Within an ML model of a dielectric-dependent hybrid + spin-orbit coupling, LaInO₃/KₓNa₁₋ₓTaO₃ (x = 0.5) (substrate: La₀.₅Bi₀.₅Sc₀.₅Lu₀.₅O₃(001)) (remark: this method failed a lab check) is found to have an electron barrier from the first layer into the second of -1.28 eV.
A scandium interstitial in CaSc₂S₄ (Pnma, orthorhombic) (at the allowed chemical potentials that minimize its formation energy) was studied in ML-r2SCAN with HSE06 band edges (remark: further charges may be stable), where its formation energy with Fermi level in mid gap equals 1.17 eV.
TaMnPd₆ (P4/mmm, tetragonal) was studied in ML-r2SCAN, where its bulk modulus equals 190 GPa.
The indium vacancy in In₂SeS₂ (P2₁/c, monoclinic) (at the allowed chemical potentials that minimize its formation energy) was studied in ML-r2SCAN+rVV10 with HSE06 band edges (remark: further charges may be stable), where its formation energy with Fermi level in mid gap equals 1.68 eV.
Within ML-DD-RSH-CAM, the sulfur vacancy in ZnAl₂S₄ (I4̄, tetragonal) (remark: further charges may be stable) is found to have a transition level above valence band (0/-1) of 4.08 eV.
Within ML-r2SCAN, Mg6ZnIn2 (Immm) is found to have a bulk modulus of 42.9 GPa.
Within ML-r2SCAN, Nb and O on each other's sites in ZrNb2O5 (P21/c) (charge: 0) is found to have an energy to exchange two nearby atoms of 8.31 eV.
The oxygen interstitial in P₂BAs (I4̄2d, tetragonal) was studied in an ML model of the study of a defect (r2SCAN, against HSE06's band edges) (remark: further charges may be stable), where its defect's formation energy in mid-gap, under the growth that favours it equals 2.66 eV.
La₇InNb₂₄O₇₂ (P1, triclinic) was studied in ML-r2SCAN, where its formation energy equals -3.06 eV per atom.
Within ML-r2SCAN+rVV10, amorphous Mg26Nb48S26 (remark: a learned potential made the glass) is found to have a Young's modulus of 101 GPa.
Within ML-r2SCAN+rVV10, the Td-WTe₂–Bi₂Te₃ monolayer interface is found to have a unrelaxed work of separation of 0.25 J/m².
Within ML-r2SCAN, a neutral N vacancy in C14H8N4S6 (P-1) (N-rich) is found to have a formation energy of 1.19 eV.